These calculated values have been blurred a little, so none is exact.

If you need the free energy of grain boundary segregation for Zr in Cu at 500 K, approximate r²SCAN gives about -1.17 eV.
The approximate r²SCAN prediction for the free energy of grain boundary segregation of Zn solute in W at 750 K is about -0.85 eV.
Note on Na solute in Ti at 800 K: free energy of grain boundary segregation with approximate r²SCAN is -0.31 eV.
Going by approximate r²SCAN, the free energy of grain boundary segregation for Li solute in Cu at 800 K should be -0.11 eV.
If approximate r²SCAN is used for Ti solute in Al at 600 K, the resulting free energy of grain boundary segregation is -0.35 eV.
Estimated free energy of grain boundary segregation for vanadium in Al at 850 K (approximate r²SCAN): about 0.1 eV.
